# A fitted model's guesses (not first-principles results)

Within ML-r2SCAN, paired Al-on-Fe and Fe-on-Al antisites in Fe2ZrAl (I4mm, tetragonal) (charge: 0) is found to have a formation energy of a pair of neighbouring anti-site defects of 0.1 eV. The (01-1) surface plane of Mn3Al3Si2 (P-1, triclinic) was studied in ML-r2SCAN, where its surface formation energy equals 1.5 J/m². The (010) surface of BaCu2MnTe4 (I222) was studied in ML-r2SCAN, where its r2SCAN-calculated adsorption energy E_ads for CO equals -0.5 eV. CsBi3Te5 (R3c, rhombohedral) was studied in ML-r2SCAN+rVV10, where its bulk modulus K equals 25 GPa. Within ML-r2SCAN, the (102) surface of LaZnSbO (P4/nmm) is found to have an IP of 3.4 eV. Within ML-r2SCAN, a-Si22.9Al11.2Ti3.4O48.7N13.7 (remark: a learned potential made the glass) is found to have a formation energy E_f of -2.5 eV per atom. Within ML-r2SCAN, (Li,Sc)Ox-inserted amorphous SiO2/HfO2 at a cation dose of 10.9×10¹⁴ cm⁻² (50% Li, 50% Sc) (remark: a learned potential made the glass; this method failed a lab check; the HfO2 is largely crystalline) is found to have a Vth change of -0.59 V. Within ML-r2SCAN, the HfH2/InAs (001) interface is found to have a specific interface energy γi of 0.6 J/m². Within ML-r2SCAN, Be3CrPd2Pt3 (P1, triclinic) is found to have a predicted bandgap of 0.0 eV. Within ML-r2SCAN, KGdHgF6 (P-31c, trigonal) is found to have an E_form of -3.1 eV per atom. β-Al0.25Ga1.75O3/β-Al0.75In0.5Ga0.75O3 on β-Al0.25In0.25Ga1.5O3(001) was studied in an ML model of a dielectric-dependent hybrid with spin–orbit coupling (remark: this method failed a lab check), where its conduction-band edge of the second layer above that of the first layer equals -0.1 eV. Within ML-r2SCAN, Ca4CeGdPa2N8 (P2/m, monoclinic) is found to have an E_form of -1.7 eV per atom.